None of the values below was calculated or measured; each is a machine-learned estimate of what the named method would yield. Some random noise has been added.

At the surrogate HSE06 level, the binding energy (neutral pair relative to its separate neutral parts, positive if bound) for Ta occupying one Ge site in the first coordination shell of the Li_i defect in SiGe, ordered as zinc blende (the real alloy is random) is about 0.6 eV.
At the surrogate HSE06 level, the pair stabilization energy (energy saved by combining two neutral defects into a neutral complex) for a single vanadium interstitial in the first coordination shell of a single S atom replacing Si in SiGe is 1.3 eV.
At the surrogate HSE06 level, the pairing energy (isolated neutral defects minus neutral pair, positive if bound) for the Mn interstitial in the first coordination shell of an extra Zr atom between lattice sites in germanium is about 1.7 eV.
For Au occupying one Si site and the Bi-on-Si substitution on neighbouring sites in silicon, the surrogate HSE06 association energy (energy released on pairing, with all species neutral) is 1.19 eV.
For Nb occupying one Ge site immediately neighbouring the V_Ge defect in SiGe (F-43m), we find the surrogate HSE06 pair binding strength (energy by which the neutral pair lies below its separate neutral constituents) to be 3.07 eV.
The value we adopt for the surrogate HSE06 association energy (energy released on pairing, with all species neutral) of Au occupying one Ge site paired with interstitial O at nearest-neighbour distance in SiGe is 0.3 eV.
